Machine-learning estimates, not calculations

When W (111) [Im-3m]/Ga (100) [Cmce] is calculated with surrogate r²SCAN+rVV10, the interfacial work of separation is 3.7 J m⁻².

We ran surrogate r²SCAN+rVV10 on Pm-3m ZrIr3(100) on I-42d CuGaS2(110) (remark: this method failed a lab check: work of separation) and found that its interfacial work of separation is 2.41 J m⁻².

When YP (100) [Fm-3m]/W (110) [Pm-3n] is calculated with surrogate r²SCAN+rVV10, the interfacial work of separation is 2.7 J m⁻².

When In (110) [I4/mmm]/Na2PtO2 (001) [Immm] is calculated with surrogate r²SCAN+rVV10 (remark: this method failed a lab check: work of separation), the interfacial work of separation is 0.55 J m⁻².

When TmAu (100) [Pm-3m]/W2C (010) [Pbcn] is calculated with surrogate r²SCAN+rVV10, the interfacial work of separation is 3.98 J m⁻².

We ran surrogate r²SCAN+rVV10 on I4/mcm Ta5Ge3(101) on I4/mcm W5Si3(101) and found that its interfacial work of separation is 4.84 J m⁻².

When Pm-3n Nb3Pt(110) on Ia-3 Y2O3(110) is calculated with surrogate r²SCAN+rVV10 (remark: this method failed a lab check: work of separation), the interfacial work of separation is 2.21 J m⁻².

We ran surrogate r²SCAN+rVV10 on HoHg (100) [Pm-3m]/Nb5Ge3 (211) [I4/mcm] and found that its interfacial work of separation is 3.15 J m⁻².

We ran surrogate r²SCAN+rVV10 on Al-terminated Ti2AlN (0001) with a Ni (111) overlayer (remark: this method has passed no lab check, and failed one on pairs that react) and found that its interfacial work of separation is 4.45 J m⁻².

When PdSi (101) [Pnma]/PdGe (101) [Pnma] is calculated with surrogate r²SCAN+rVV10, the interfacial work of separation is 3.07 J m⁻².

We ran surrogate r²SCAN+rVV10 on AuSn (0001) [P63/mmc]/CuAlTe2 (110) [I-42d] (remark: this method failed a lab check: work of separation) and found that its interfacial work of separation is 1.02 J m⁻².

When FeAl6 (100) [Cmcm]/BaBiO3 (010) [C2/m] is calculated with surrogate r²SCAN+rVV10 (remark: this method failed a lab check: work of separation), the interfacial work of separation is 3.22 J m⁻².

We ran surrogate r²SCAN+rVV10 on Fm-3m AgCl(100) on I-4 Cu2ZnSnSe4(001) and found that its interfacial work of separation is 0.84 J m⁻².

We ran surrogate r²SCAN+rVV10 on CoCr2O4 (111) [Fd-3m]/SrF2 (110) [Fm-3m] and found that its interfacial work of separation is 1.06 J m⁻².

When Fd-3m LiZn(111) on P63/m Sr3GaN3(0001) is calculated with surrogate r²SCAN+rVV10 (remark: this method failed a lab check: work of separation), the interfacial work of separation is 1.5 J m⁻².

When Fm-3m Rh2P(110) on P63/mcm Ti5Si3(10-11) is calculated with surrogate r²SCAN+rVV10, the interfacial work of separation is 3.87 J m⁻².